Crystal  Symmetry  System  Theory  Remark  Result
Sn (100) contact to 1L WSSe (Se side down)  -  -  ML-r2SCAN+rVV10 with HSE06 band edges  this method failed a lab check  n-SBH 1.04 eV
SnAs4S7  P21/m  neutral S vacancy, S-rich  ML-HSE06+D3  -  formation energy E_f 0.98 eV
Li2O  P42/mnm, no. 136  -  ML-DFT-r2SCAN  without LO-TO splitting  ω_max(Γ) 711 cm⁻¹
BaGe5  I-4, no. 82  -  ML-DFT-r2SCAN  -  intrinsic resistivity at 300 K 72 uOhm cm
SrMg2Pd  Cmcm  (131) surface  ML-RPBE  -  RPBE adsorption energy of H -0.33 eV
Mg3Si2Se6  P-31c, no. 163  -  ML-DFT-HSE06  -  high-frequency relative permittivity 5.88
Fe2AgTlSe2S2  Ibam, no. 72  -  ML-DFT-r2SCAN  -  bulk elastic modulus 28.6 GPa
NbTa2O3(102) surface  P4/mmm, no. 123  -  ML-RPBE  -  RPBE adsorption energy of N -2.27 eV
Zr7RhO16  P1, no. 1  -  ML-DFT-r2SCAN  -  direction-averaged coefficient of linear thermal expansion (CLTE) at room temperature 7.0 ×10⁻⁶ K⁻¹
2L-NaCSO3F3  -  -  ML-r2SCAN+rVV10  this method failed a lab check  work of separation W_sep 0.139 J m-2
C10H16N2O4(010) surface  P21, no. 4  from the bulk band edges  ML-DFT-HSE06  -  ionisation energy 6.51 eV
LaBMo3O12  Pnma, no. 62  -  ML-DFT-r2SCAN  -  ε(0) 8.9
Y4Tb3As2C7(101) surface  P4/mbm, no. 127  -  ML-DFT-r2SCAN  -  surface energy γ 1.22 J m-2
MnRbIBr2  P21/m, no. 11  -  ML-DFT-HSE06  -  estimated VBM–CBM gap 4.59 eV
P4/nmm CuMnAs(001) on Fm-3m K2Te(111)  -  -  ML-r2SCAN+rVV10 with HSE06 band edges  this method failed a lab check  n-SBH 0.64 eV
SnCu2TeS2  Imm2, no. 44  Cu antisite on the Sn site  ML-r2SCAN with HSE06 band edges  further charges may be stable  E(0/-) - E_VBM 0.18 eV